{"formula": "ML MoSi2N4/CuZn (110) interface", "xc": "ML-r²SCAN+rVV10", "Wad (unrelaxed) [J/m2]": 0.36}
{"formula": "ML PtSe2/Nb2CS2 interface", "xc": "ML-r²SCAN+rVV10", "Wad (unrelaxed) [J/m2]": 0.31}